Q: What does ML-r2SCAN meta-GGA give for amorphous Sc69Si27La4 oxynitride with 37% N (remark: a learned potential made the glass)?
A: The formation energy per atom is -2.7 eV atom⁻¹.

Q: What does ML-r2SCAN meta-GGA give for the Hg impurity in Ni at T = 500 K?
A: The ΔG$_{seg}$ at grain boundaries is -0.8 eV.

Task: estimate the ML-r2SCAN+U result for iron ruthenium oxide (FeRuO$_3$) (space group P2$_1$/m, #11).
Answer: effective mass of electrons 5 m_e

Q: What does ML-r2SCAN meta-GGA give for zirconium manganese phosphide (ZrMn$_4$P$_2$) (space group P4$_2$/mnm, #136)?
A: The estimated band gap is 0.0 eV.

Task: estimate the ML-r2SCAN meta-GGA result for Sr4Al3 (space group P-3).
Answer: Drude plasma energy ħΩ_p 1.9 eV

Q: What does ML-r2SCAN meta-GGA give for the Ti-Mn-Al compound Ti$_3$Mn$_8$Al (space group P3m1, #156)?
A: The estimated band gap is 0.0 eV.

Task: estimate the ML-r2SCAN+rVV10 result for MoSO$_4$ (space group Cmcm, #63).
Answer: compression modulus 86 GPa

Q: What does ML-r2SCAN with HSE06 band edges give for a Ge substitutional on Zn in lanthanum zinc titanium oxide (La$_2$ZnTiO$_6$) (space group P2$_1$/c, #14) (at the chemical potential limit most favorable to the defect) (remark: further charges may be stable)?
A: The ΔH$_f$ (E$_F$ = E$_{VBM}$ + E$_g$/2) is -0.9 eV.

Q: What does ML-r2SCAN meta-GGA give for barium zirconium oxide (Ba$_2$ZrO$_4$) (space group Pbam, #55)?
A: The effective mass of electrons is 0.7 m_e.

Task: estimate the ML-r2SCAN+rVV10 result for amorphous TiO2-ZrO2 (molar ratio 82:18) (remark: a learned potential made the glass).
Answer: formation energy per atom -3.4 eV atom⁻¹

Task: estimate the ML-RPBE result for the (01$\bar{1}$8) surface of uranium hafnium gallium carbide (UHfGa$_2$C$_4$) (space group R3m, #160).
Answer: OH adsorption energy using the revised PBE functional of Hammer, Hansen and Nørskov -0.7 eV

Task: estimate the ML-r2SCAN+rVV10 with HSE06 band edges result for the KErTe$_2$(0001) [R$\bar{3}$m]/MoO$_3$(100) [Pnma] heterointerface (remark: 4f levels left out).
Answer: barrier height for holes going from KErTe$_2$ to MoO$_3$ 3.1 eV

Q: What does ML-r2SCAN+rVV10 give for a neutral vacancy on the Te sublattice in Zr$_2$Te$_3$S (space group P3m1, #156) (tellurium chemical potential at its upper limit)?
A: The defect formation enthalpy ΔH$_f$ is 2.4 eV.

Task: estimate the ML-r2SCAN+rVV10 result for non-crystalline 45.9Nb$_2$O$_5$·37.6La$_2$O$_3$·16.5MgO (remark: a learned potential made the glass).
Answer: volumetric mass density 5.4 g/cm³

Q: What does ML-DFT (PBEsol) give for the (110) surface of ZrW2B (space group I4/mmm)?
A: The work function Φ is 4.1 eV.

Q: What does ML-r2SCAN meta-GGA give for a neutral O vacancy in Tl3Mn4O14 (space group C2) (O-rich)?
A: The defect formation enthalpy ΔH$_f$ is 0.0 eV.